Learned estimates of DFT results for materials that may not exist (not calculations).

crystal & symmetry & case & theory & remark & result \\
\hline
VTe3 bilayer & - & - & ML-r2SCAN+rVV10 & this method failed a lab check & W_sep 0.378 J/m^2 \\
YCuS2 & I-42d & - & ML-r2SCAN & - & bulk modulus B 68 GPa \\
amorphous Si-Ta-Mg-O-N (cation ratio Si:Ta:Mg = 92:6:2, N/(N+O) = 0.38) & - & - & an ML model of a learned potential & - & ρ 3.02 g/cm3 \\
Ca3As4 & Fdd2 & V_Ca defect, growth conditions giving the lowest defect formation energy & ML-r2SCAN+rVV10 with HSE06 band edges & further charges may be stable & formation energy (E_F = E_g/2) 1.84 eV \\
Fe2Ta2AlC3 & R-3m & (10-17) surface & ML-r2SCAN & - & surface energy per unit area 1.85 J/m^2 \\
VPtAl & F-43m & - & ML-r2SCAN & - & clamped-ion dielectric permittivity ε(∞) 28.2 \\
Co8P7Pd7Pt & P21 & - & ML-r2SCAN & - & average linear thermal expansivity at room temperature 11.4 10⁻⁶/K \\
BaGe2NbN5 & P21 & neutral V_N defect, N-rich & ML-r2SCAN & - & defect formation energy 1.82 eV \\